crystal  theory  remark  density [g/cm³]
amorphous Se₇₃Sb₁₂Al₉As₆  ML-r2SCAN+rVV10  a learned potential made the glass  4.5
amorphous Si57La32Y11 oxide  ML-r2SCAN+rVV10  a learned potential made the glass  4.2
amorphous ZrO₂-La₂O₃-Y₂O₃ (23.1 mol% La₂O₃ and 5.1 mol% Y₂O₃, balance ZrO₂)  ML-r2SCAN+rVV10  a learned potential made the glass  5.7
amorphous B₄₇Fe₄₅Ga₈  ML-r2SCAN meta-GGA  a learned potential made the glass  6.6